Machine-learning estimates, not calculations

monoclinic HfO2, Mo_Hf–Si_Hf
functional: ML-HSE
Eb ((Mo_Hf-Si_Hf)′′ from Mo_Hf′ + Si_Hf′, energy released on pairing): 0 eV

4H-SiC, vacancy-assisted diffusion of substitutional Ba on Si sites, 2+ charge state
functional: ML-predicted HSE
migration barrier: 5.6 eV

α-Al2O3, In_Al–La_Al
functional: estimated HSE
Eb (neutral defects, energy released on pairing): 0.12 eV